Surrogate-model predictions

Crystal & Functional & Remark & Work of separation [J/m²] \\
\hline
Tl2PtCl6 (111) (Fm-3m)/BN (0001) (P63/mmc) & ML-predicted r²SCAN+rVV10 & - & 0.35 \\
MgB2 (10-11) (P6/mmm)/CuAlO2 (11-20) (R-3m) & ML-predicted r²SCAN+rVV10 & this method failed a lab check: work of separation & 1.26 \\
Fm-3m Ag(100) on Fd-3m LaRu2(111) & ML-predicted r²SCAN+rVV10 & - & 1.94 \\
Rb2O (111) (Fm-3m)/RbDyO2 (10-11) (R-3m) & ML-predicted r²SCAN+rVV10 & - & 0.47 \\